# Estimates from a network trained on simulations

Compound; Space group; Functional; Result
CoNiIr₂; P4₂/mmc; ML-DFT-r2SCAN; plasma energy ħω_p (r2SCAN) 5.11 eV
Nb₂Fe₂₁B₆; C2/m; ML-DFT-r2SCAN; plasma frequency ωp 2.63 eV
Sc₄Bi₃; I4̄3d; ML-DFT-r2SCAN; plasma frequency ωp 1.41 eV
HfMo₅; Cmmm; ML-DFT-r2SCAN; plasma frequency ωp 6.39 eV
TiCrMnAl; F4̄3m; ML-DFT-r2SCAN; plasma frequency ωp 1.60 eV
Zr₂TaCo₂; Immm; ML-DFT-r2SCAN; plasma frequency ωp 3.83 eV
Zr2Zn2Co2PdPt; P-1; ML-DFT-r2SCAN; plasma frequency ωp 2.79 eV
Cs₃LiCu₄Hg₃F₂₁; P3̄m1; ML-DFT-r2SCAN; plasma frequency ωp 0.69 eV
EuIr2Al2; P4/nmm; ML-DFT-r2SCAN; plasma frequency ωp 3.13 eV
ZrTaN₂; P4/mmm; ML-DFT-r2SCAN; plasma frequency ωp 9.51 eV
Ta₂RhPtAl₂; P6̄m2; ML-DFT-r2SCAN; plasma frequency ωp 4.71 eV
Ba₂Pd₆CuGe; C2/m; ML-DFT-r2SCAN; plasma frequency ωp 2.96 eV
YGa₉Zn₃; C2/m; ML-DFT-r2SCAN; plasma frequency ωp 6.20 eV
NbW₅; Cmmm; ML-DFT-r2SCAN; plasma frequency ωp 6.80 eV
Cr2Pd8As; Immm; ML-DFT-r2SCAN; plasma frequency ωp 2.63 eV
VCoMoRu3PtRh; P4mm; ML-DFT-r2SCAN; plasma frequency ωp 4.53 eV
Sr₃Ir₄In₄; I4̄3m; ML-DFT-r2SCAN; plasma frequency ωp 2.23 eV
Ba₆H₈S; R3̄; ML-DFT-r2SCAN; plasma frequency ωp 1.45 eV
SrIr₄CuSb₂; R3̄m; ML-DFT-r2SCAN; plasma frequency ωp 3.62 eV
Ge₅As₄Se; C2/m; ML-DFT-r2SCAN; plasma frequency ωp 6.21 eV
Ba₁₆V₅Zn₂AsRu₆; R3̄m; ML-DFT-r2SCAN; plasma frequency ωp 1.39 eV
CrNb₂S₆; C2/m; ML-r²SCAN+rVV10; plasma frequency ωp 2.17 eV
Sr₄Ta₃MoO₁₂; Im3̄m; ML-r²SCAN+U; plasma frequency ωp 2.88 eV
Sc₂Pd₈Ca; C2/m; ML-DFT-r2SCAN; plasma frequency ωp 3.44 eV